Surrogate-model predictions

Q: What does ML-estimated r²SCAN+rVV10 give for R-3m LaCuO2(11-20) on P42/mnm GeO2(100)?
A: The ideal work of separation is 0.58 J m-2.